Ca2Rh6TeP (R-3m, #166)
functional: ML-r²SCAN
ε″ (interband, 1.25 eV): 29.0

AcMgSc2Fe12Sn13 (P4mm, #99)
functional: ML-r²SCAN
ε″ (interband, 1.25 eV): 30.8

RhAgBe (Fdd2, #43)
functional: ML-r²SCAN
ε″ (interband, 1.25 eV): 28.9

Ca16La8Y7SnS32 (Cm)
functional: ML-r²SCAN+rVV10
ε″ (interband, 1.25 eV): 2.34

Pd6SiSb2 (P-62m, #189)
functional: ML-r²SCAN
ε″ (interband, 1.25 eV): 22.5

SrAl4Cu5SnRuRh2 (P4/mmm)
functional: ML-r²SCAN
ε″ (interband, 1.25 eV): 29.0

YScIr2Ga4 (P4_2/mcm, #132)
functional: ML-r²SCAN
ε″ (interband, 1.25 eV): 21.3

Eu7Ni4InGe12 (P4/m, #83)
functional: ML-r²SCAN
ε″ (interband, 1.25 eV): 23.2

Ca3Ti3Zn2Ga10Rh2 (P4/mmm, #123)
functional: ML-r²SCAN
ε″ (interband, 1.25 eV): 33.9

La4PdZn3 (P4/mmm, #123)
functional: ML-r²SCAN
ε″ (interband, 1.25 eV): 27.9

Lu7Co2Ge8 (Cmmm, #65)
functional: ML-r²SCAN
ε″ (interband, 1.25 eV): 22.6

La2Ru3Si (R-3m)
functional: ML-r²SCAN
ε″ (interband, 1.25 eV): 39.6

Ag9Au17Sb (Imm2, #44)
functional: ML-r²SCAN
ε″ (interband, 1.25 eV): 25.7

MgPd (Pnma, #62)
functional: ML-r²SCAN
ε″ (interband, 1.25 eV): 18.4

Y3Hf9Bi4Ir8 (P4mm, #99)
functional: ML-r²SCAN
ε″ (interband, 1.25 eV): 19.9

Y2Co4Si3P (P4mm, #99)
functional: ML-r²SCAN
ε″ (interband, 1.25 eV): 19.5

TiAg2 (Fd-3m)
functional: ML-r²SCAN
ε″ (interband, 1.25 eV): 28.9

Ba2Ca3Ga5Sn (P-6m2, #187)
functional: ML-r²SCAN
ε″ (interband, 1.25 eV): 29.4

Ca2Cd5Ga3 (Ibam, #72)
functional: ML-r²SCAN
ε″ (interband, 1.25 eV): 19.6

SrFe6Ir12 (R-3m, #166)
functional: ML-r²SCAN
ε″ (interband, 1.25 eV): 51.5

Sc3Ru4Sn (R-3m)
functional: ML-r²SCAN
ε″ (interband, 1.25 eV): 15.6

Ga2GeIn (I-42d, #122)
functional: ML-r²SCAN+rVV10
ε″ (interband, 1.25 eV): 17.7

Hf5PtAg4 (P4/mmm)
functional: ML-r²SCAN
ε″ (interband, 1.25 eV): 22.1

Ta2Mn2CoPd16 (Pm, #6)
functional: ML-r²SCAN
ε″ (interband, 1.25 eV): 37.2

Ca2Ir3Al9 (C2/c, #15)
functional: ML-r²SCAN
ε″ (interband, 1.25 eV): 16.2

MgNi2Al (P4/mmm, #123)
functional: ML-r²SCAN
ε″ (interband, 1.25 eV): 10.8

V3Ni4Ge2 (P-62m, #189)
functional: ML-r²SCAN
ε″ (interband, 1.25 eV): 36.0

La2ZrNi4Ga3 (P-4m2, #115)
functional: ML-r²SCAN
ε″ (interband, 1.25 eV): 27.2

SrMg4Sn (P6/mmm, #191)
functional: ML-r²SCAN
ε″ (interband, 1.25 eV): 31.9

La16Zn3Ga8Co21 (P1, #1)
functional: ML-r²SCAN
ε″ (interband, 1.25 eV): 34.5

VFeMgRe (F-43m, #216)
functional: ML-r²SCAN
ε″ (interband, 1.25 eV): 39.7

Zr12NiAl3 (P4/mmm, #123)
functional: ML-r²SCAN
ε″ (interband, 1.25 eV): 40.0